A fitted model's guesses for possibly hypothetical materials

ML-HSE06+SOC run on CdSe0.75S0.25/Hg0.3125Cd0.6875S0.375Se0.625 interface, (001) orientation, at the in-plane lattice constant of In0.6875Al0.3125As (remark: this method failed a lab check) finished: conduction band lineup (Hg0.3125Cd0.6875S0.375Se0.625 measured from CdS0.25Se0.75) = -0.39 eV
ML-HSE06 run on HgO5Si2 (space group Pbam, no. 55) finished: estimated E_g = 3.57 eV
ML-r2SCAN+rVV10 run on Sr3Ir (space group P-31m) finished: estimated E_g = 0.00 eV
ML-r2SCAN+rVV10 run on As6Ba5Y3 (space group P21, no. 4) finished: shear modulus = 20.4 GPa
ML-r2SCAN run on BaPt3O8 (space group P42/m) finished: estimated E_g = 0.00 eV
ML-r2SCAN run on S7SbY3 (space group Cmcm, no. 63), Sb_Y + Y_Sb antisite pair, charge: 0 finished: energy cost of swapping two nearby atoms = 1.06 eV
ML-r2SCAN run on amorphous Hf46Si39Ni15 oxide (remark: a learned potential made the glass) finished: static dielectric constant = 10.6
ML-r2SCAN run on GaRh5Zn6 (space group Immm, no. 71) finished: estimated E_g = 0.00 eV
ML-r2SCAN run on Hf2Rh (space group Fd-3m, no. 227) finished: estimated E_g = 0.00 eV
ML-r2SCAN+rVV10 with HSE06 band edges run on rhombohedral perovskite PrAlO3(10-14) on tetragonal MgH2(100) (remark: 4f levels left out) finished: valence band lineup (PrAlO3 measured from MgH2) = -0.92 eV
ML-r2SCAN run on amorphous Sr63Sb37 oxide (remark: a learned potential made the glass) finished: energy of formation = -2.59 eV atom⁻¹
ML-r2SCAN run on Ag2Fr4MgPt6S12Si (space group I-4, no. 82), neutral v_S defect, S-rich finished: defect formation enthalpy ΔH_f = 2.37 eV
ML-r2SCAN+rVV10 run on P-6m2 WN(10-10) on I-42m V3S(110) (remark: this method failed a lab check) finished: W_sep = 3.16 J m-2
ML-r2SCAN with HSE06 band edges run on ZrPd3/AlGaN2(000-1) stack (remark: this method failed a lab check) finished: Schottky barrier height for electrons = 2.00 eV
ML-r2SCAN+rVV10 with HSE06 band edges run on Ti(10-11)–single-layer ZrNCl interface (remark: this method failed a lab check) finished: Schottky barrier height for electrons = -0.27 eV
ML-HSE06 run on P4S6 (space group F-43m, no. 216), N_S defect (remark: further charges may be stable) finished: transition level ε(-1/0) measured from the VBM = 0.99 eV
ML-r2SCAN+rVV10 run on Au3F7MnRa6Se7 (space group P2/m, no. 10) (remark: without LO-TO splitting) finished: highest optical phonon frequency at Γ = 316 cm-1
ML-HSE06+SOC run on CdTe0.8125S0.1875/Al0.125In0.875Sb interface, (001) orientation, at the in-plane lattice constant of Al0.75Ga0.25Sb (remark: this method failed a lab check) finished: conduction band lineup (In0.875Al0.125Sb measured from CdS0.1875Te0.8125) = 0.13 eV
ML-r2SCAN+rVV10 with HSE06 band edges run on film of orthorhombic Cr3C2(001) on tetragonal Cu2ZnSiTe4(001) (remark: this method failed a lab check) finished: Schottky barrier height for electrons = 0.50 eV
ML-r2SCAN+rVV10 with HSE06 band edges run on Sn(100)/Sc2Si2O7(110) (thortveitite type) interface finished: Schottky barrier height for electrons = 1.89 eV
ML-r2SCAN+rVV10 run on BiInO2S2 (space group P21/m, no. 11) finished: B_0 = 69 GPa
ML-r2SCAN+rVV10 with HSE06 band edges run on monoclinic Lu2WO6(001) on cubic Ge(110), lattice match 2 finished: valence band lineup (Lu2WO6 measured from Ge) = -4.13 eV
ML-HSE06 run on (10-14)-oriented F6GeMg surface (space group R-3, no. 148), from the bulk band edges finished: VBM depth below vacuum = 12.06 eV
ML-r2SCAN run on Ru2SiY (space group Pmmn, no. 59) finished: Drude plasma energy ħΩ_p = 3.36 eV